Estimates for ideal, clean interfaces

| crystal | functional | remark | work of separation (WoS) [J/m²] |
|---|---|---|---|
| RuB₂(100)/Te₄O₉(0001) junction | surrogate r2SCAN+rVV10 | this method failed a lab check: work of separation | 1.57 |
| I4/mcm Hf2Ge(101) on Fm-3m RbI(100) | surrogate r2SCAN+rVV10 | this method failed a lab check: work of separation | 0.53 |
| Ag(110)/YCuS₂(101) junction | surrogate r2SCAN+rVV10 | this method failed a lab check: work of separation | 1.04 |
| P-3m1 TiTe2(0001) on C2/m TaAs2(20-1) | surrogate r2SCAN+rVV10 | - | 0.5 |